Surrogate-model predictions

formula, theory, remark, work of separation [J m⁻²]
rhodium(111) [Fm-3m] grown on actinium oxide (0001) [P-3m1], ML-r²SCAN+rVV10, this method failed a lab check: work of separation, 1.88
Fm-3m Li2Se(110) on Pnnm In4Se3(010), ML-r²SCAN+rVV10, -, 0.38
niobium diselenide (0001) [P6₃/mmc] grown on Sr₃P₂O₈(0001) [R-3m], ML-r²SCAN+rVV10, this method failed a lab check: work of separation, 0.37
P63/mmc InSe(0001) on I222 Ag2BaSnSe4(010), ML-r²SCAN+rVV10, -, 0.22
zinc(0001) coating on lanthanum oxychloride (001) (matlockite type), ML-r²SCAN+rVV10, this method failed a lab check: a work of adhesion's change between two substrates, 0.34
R-3m LiPb(01-12) on I-42d CuAlS2(110), ML-r²SCAN+rVV10, this method failed a lab check: work of separation, 0.61
gallium(100) [Cmce] grown on hafnium diboride (10-11) [P6/mmm], ML-r²SCAN+rVV10, -, 2.45
LaCu₂(10-10) [P6/mmm] grown on barium fluoride (110) [Fm-3m], ML-r²SCAN+rVV10, this method failed a lab check: work of separation, 0.94